formula	symmetry	system	theory	result
Ag2ZnSiS4 (010) covered by hexagonal BN (0001)	-	-	ML-r2SCAN+rVV10	shortest nearest-neighbor distance across the interface 3.26 Å
Pd3Pt2Ni6	P-3m1	-	ML-r2SCAN	imaginary dielectric function ε2 (interband only) at 1.25 eV 34.6
AgNiVCrF11	#15	-	ML-r2SCAN	lowest energy among non-FM spin configurations, referenced to FM -3 meV per magnetic atom
Y2PtAuIn4	Amm2	-	ML-r2SCAN	C66 73.8 GPa
Hf3Eu3TaC8	#166	-	ML-r2SCAN	imaginary dielectric function ε2 (interband only) at 1.5 eV 13.1
BaCa2SbN	#2	at 300 K	ML-r2SCAN+rVV10	anharmonic linewidth/frequency (heat-capacity-weighted, %) 2.60
Pt5TlP	P4/mmm	-	ML-r2SCAN	maximum phonon frequency 374 cm-1
TiMnH	#20	-	ML-r2SCAN	⟨ε2^inter⟩ (800–2500 nm) 34.3
YIn12B6	#166	-	ML-r2SCAN	DOS at EF 0.329 per eV per atom
Sc5Pt9Si7	#174	-	ML-r2SCAN	universal anisotropy 0.084
HfIn2Al6	#12	-	ML-r2SCAN	minimum Drude plasma frequency over polarization directions 4.38 eV
AcNiO(AsO4)	#2	-	ML-r2SCAN+U shifted to the HSE06 gap	photon energy hν at the 1 per micron onset of direct absorption 4.88 eV